We used a machine-learned model to estimate what the named method would give for every value below; these are not calculations or measurements. Some random noise has been added.

Checked the ML-r2SCAN segregation energy (negative when the best interface site is more stable than a site inside the semiconductor) for the Co interstitial at the boundary between SiGe(001) and a film of Gd3Si5 (AlB2 type with ordered vacancies) (remark: an idealized interface) and got -2.6 eV.
Our ML-r2SCAN+rVV10 estimate of the interfacial work of separation (both surfaces relaxed, impurity retained by the one that binds it more strongly) for a film of TiN(001) on β-YF3-type YF3(010) with a sheet density of 1.4e15 H atoms per cm² at the interface (remark: this method failed a lab check: a work of adhesion's change between two substrates) is 0.4 J/m².
Based on ML-r2SCAN+rVV10, the work of separation (relaxed separated slabs minus the joined interface, per unit area, with the impurity on its preferred side) for a film of Bi(0001) on Sc2O3(110) (bixbyite structure) with an amount of F equivalent to 1 ML at the interface (remark: this method failed a lab check: a work of adhesion's change between two substrates) is estimated at about 1.3 J/m2.
For reference, the ML-r2SCAN work of adhesion (energy per area to part the interface into relaxed surfaces, leaving the impurity where the energy is lower) for the Cu(001)/CoSi(110) (FeSi structure) boundary decorated with a sheet density of 7.4e14 Cl atoms per cm² (remark: not checked against measurements) is 0.28 J/m2.
For the dopant segregation energy (positive if the dopant prefers the semiconductor interior to every interface site) for interstitial O at the interface of V3Pd on Si(111) (remark: an idealized interface), the ML-r2SCAN value is -0.6 eV.
ML-r2SCAN predicts the segregation energy for the Cu interstitial at the SiGe(110) face beneath a layer of Hf5Si3 (Mn5Si3 type) (remark: an idealized interface) to be -1.6 eV.
Modelling one Bi atom in place of a host Si atom in the first coordination shell of an extra C atom between lattice sites in silicon with ML-HSE06, one finds that the complex binding energy (sum of the two neutral formation energies minus that of the neutral pair) is 1.12 eV.
Evaluating the neutral complex binding energy for a pair of adjacent defects in anatase TiO2 comprising substitutional Zn on the Ti site and a single Zn atom replacing Ti with ML-HSE06 gives -0.5 eV.
In this work, the pair stabilization energy (energy saved by combining two neutral defects into a neutral complex) for a single Zr atom replacing Ge in the first coordination shell of one N atom in place of a host Ge atom in SiGe (F-43m) at the ML-HSE06 level is 2.7 eV.
We consider interstitial H added to the N4V cluster in silicon (remark: all defects neutral), for which the ML-HSE06 binding energy of the added interstitial is 1.56 eV.
The ML-HSE06 value of the pair binding energy (neutral charge states, negative if unbound) for SiGe (F-43m) containing an extra Cr atom between lattice sites and a single Ag atom replacing Si as nearest neighbours is 2.05 eV.
This section concerns the interface between Al(001) and HfC(110) (rock salt structure) containing a sheet density of 1.1e15 F atoms per cm² (remark: not checked against measurements), whose work of separation (relaxed, with the impurity staying on whichever surface gives the lower energy) in ML-r2SCAN is 3.48 J/m2.
Note on the defect in Si (Fd-3m) made by adding Li at an interstitial site to the Ga2V cluster (remark: all defects neutral): incremental interstitial binding energy with ML-HSE06 is 1.45 eV.
Checked the ML-HSE06 interstitial-to-cluster binding energy for the complex formed when the Ag interstitial joins a vacant site bordered by four S in substitutional positions in Ge (remark: all defects neutral) and got 2.6 eV.
For the Ir(001)-on-rutile-type RuO2(110) interface carrying 3/4 ML of Ti (remark: this method has passed no lab check, and failed one on pairs that react), we find the ML-r2SCAN+rVV10 relaxed work of separation to be about 4.89 J/m².
For a system consisting of the vacancy-dopant cluster N2Sb2V in Si, the ML-HSE06 total binding energy (energy released on assembling the neutral cluster from isolated neutral defects) is 8.2 eV.
